# Output of a DFT surrogate for real and hypothetical materials (not first-principles results)

We ran ML-r²SCAN on cubic Dy$_{21}$Ga$_{8}$Rh$_{3}$C$_{7}$N (space group Pm$\bar{3}$m) (remark: without LO-TO splitting) and found that its top zone-centre optical mode is 530 cm^-1.
When (La,Yb)O$_{x}$-inserted amorphous SiO$_{2}$/HfO$_{2}$ (inserted cations: 75% La, 25% Yb) is calculated with ML-r²SCAN (remark: a learned potential made the glass; this method failed a lab check; the HfO2 is largely crystalline), the V$_{t}$ shift is -0.56 V.
When a-Hf-Si-Zr-O (cation ratio Hf:Si:Zr = 64:29:7) is calculated with ML-r²SCAN (remark: a learned potential made the glass), the ε(0) is 13.
We ran ML-r2SCAN+D3 on a-Te-As-Ge-Si (17 at.% As, 16 at.% Ge and 11 at.% Si, balance Te) (remark: a learned potential made the glass) and found that its predicted electronic gap not counting tail states is 1.1 eV.
We ran ML-r2SCAN+rVV10 on amorphous zinc aluminum tin silicon oxide (Zn$_{0.55}$Al$_{0.2}$Sn$_{0.16}$Si$_{0.09}$O$_{1.35}$) (remark: a learned potential made the glass) and found that its E is 107 GPa.
We ran ML-r²SCAN on the (010) surface of NaLa2TaO6 (space group P21/c) and found that its surface energy σ is 1.0 J/m^2.
When the (111) surface plane of orthorhombic Mg$_{2}$Cu$_{3}$Ga$_{4}$ (space group Fmmm) is calculated with an ML model of the study of adsorption in HSE06+D4 (starting from r2SCAN's structures), the ΔE_H* (HSE06+D4) is -0.1 eV.
We ran ML-r²SCAN on orthorhombic KW$_{19}$N$_{30}$ (space group Amm2) and found that its resistivity ρ at 300 K is 147 μΩ-cm.
We ran ML-r2SCAN+U on monoclinic Sr₃CaCuCo₃O₁₂ (space group Pm) and found that its plasma energy is 2.3 eV.
When a-SiCaON (34.3 at.% Si, 1.4 at.% Ca, 52.7 at.% O and 11.6 at.% N) is calculated with ML-r2SCAN+rVV10 (remark: a learned potential made the glass), the material density is 2.4 g cm⁻³.
When orthorhombic Zr$_{4}$ScSb$_{6}$Pd (space group I222) is calculated with ML-r2SCAN+rVV10, the modulus of elasticity in shear is 49 GPa.
We ran ML-GW (G₀W₀@r2SCAN) on MgAl2GeP4 (space group I-42m) and found that its predicted energy gap is 2.5 eV.
When monoclinic Dy$_{2}$Nb$_{3}$Si$_{4}$ (space group P2$_{1}$/c) is calculated with ML-r²SCAN, the plasma energy is 2.5 eV.
We ran ML-r²SCAN on Na3Au(NO3)(P2O7)·3H2O (space group P21/m) and found that its bulk modulus K is 34 GPa.
We ran ML-r²SCAN on c-BN (110) covered by PdGa$_{5}$ and found that its interfacial energy γ is 3.4 J/m^2.
When BL Ca$_{3}$Si$_{2}$O$_{5}$(OH)$_{4}$ (SG #185) is calculated with ML-r2SCAN+rVV10 (remark: this method failed a lab check), the W$_{sep}$ is 0.41 J/m^2.